# Learned estimates of DFT results for known or invented materials (not simulated directly)

Task: estimate the ML-HSE06 result for La6SnTe5 [C2/m].
Answer: predicted band gap 0.00 eV

Task: estimate the ML-HSE06 result for LuAl3SiSbAu4 [C2/m].
Answer: predicted band gap 0.00 eV

Q: What does ML-r2SCAN+rVV10 with HSE06 band edges give for monolayer WSSe (Se side down) on IrTe2 (remark: this method failed a lab check)?
A: The electron barrier is 1.45 eV.

Q: What does ML-r2SCAN give for the TiCu2Al/ZnTe(110) interface?
A: The interface energy is 0.97 J/m².